Neural-network predictions for known or invented materials (not first-principles results)

We ran ML-DFT-r2SCAN on TiV3Al2 (P4/nmm) and found that its average interband ε₂ between 800 and 2500 nm is 31.3.

We ran ML-DFT-r2SCAN on ZrRh4Ga2Sn (P4/mmm) and found that its average interband ε₂ between 800 and 2500 nm is 23.2.